Estimates, from a fitted model

ML-estimated H_V [GPa]
Ag3PSe4 = 1.2
Er6Zr6Ga4O27 = 11
Nb0.99Pd0.01 = 0.9
Ag3Te2 = 0.53
TiBRh3 = 8
ErB4W (Pbam) = 25
Ba2.85Sr0.15Si6O9N4 = 9
Fe0.97Sb1.99As0.004P0.016O4 = 2.6
Ta2Pd3Se8 = 2.1
NbSiTaW = 13
Mn2CoNi6 = 2.1
TbNiS4 = 5.0
Ti3GaC2 = 6.0
Rh0.4Ir0.6 = 1.6
ordered HfSn0.5Ge0.5 = 4.4
HfAs2Se2S3 = 1.2
Zr0.93W0.07C = 26
Ti0.53Ru0.47C = 15
Cs5Te3 = 0.53
B3Ir7 = 10
Li3MgTe2ClO6 = 3.1
ordered In0.25Ga0.75P = 7.5
In0.2Al5.8P = 3.6
Pd3Ni = 1.4